According to ML-DFT-r2SCAN, tetragonal Li3SrCuN2 [I41md, no. 109] has an electronic contribution to the dielectric constant of 6.84.
At the ML-r²SCAN+U and HSE06 level, monoclinic Ca(VO)2(FO4)2 [P21/c, no. 14] shows an electronic contribution to the dielectric constant of 3.01.
According to ML-DFT-HSE06, trigonal Sr7BeGe3O11 [P3, no. 143] has an electronic contribution to the dielectric constant of 3.63.
According to ML-DFT-r2SCAN, monoclinic BaSr3SeO6 [C2/m, no. 12] has an optical dielectric constant calculated with r2SCAN of 3.89.
According to ML-r²SCAN+rVV10 and HSE06, triclinic BeSiSnTe [P-1, no. 2] has an electronic contribution to the dielectric constant of 11.8.
According to ML-DFT-HSE06, orthorhombic TiC4O4 [Ibam, no. 72] has an electronic contribution to the dielectric constant of 3.90.
According to ML-r²SCANh, monoclinic Ba2SrMo9O30 [P21/c, no. 14] has an electronic contribution to the dielectric constant of 3.89.
According to ML-DFT-r2SCAN, cubic Sr2ZrSiO6 [Fm-3m, no. 225] has an optical dielectric constant calculated with r2SCAN of 4.02.
At the ML-DFT-r2SCAN level, rhombohedral Si10H16C5O5 [R-3m, no. 166] shows an electronic contribution to the dielectric constant of 2.74.
According to ML-HSE06, on the structure from r²SCAN, monoclinic La2O2(SeO4) [C2/c, no. 15] has an electronic contribution to the dielectric constant of 3.58.
According to ML-DFT-HSE06, SrMoO3 [P21/c] has an electronic contribution to the dielectric constant of 7.48.
According to ML-r²SCAN+U and HSE06, triclinic Li8Mn3Ge4O15 [P1, no. 1] has an electronic contribution to the dielectric constant of 2.97.